Learned estimates of DFT results for known or invented materials:

formula, space group, method, result
NaInCl4, P212121, ML-r2SCAN+rVV10, estimated band gap 4.05 eV
Bi1 Co1 Ni6, "P4/nmm, No. 129", ML-r²SCAN, bulk modulus 127 GPa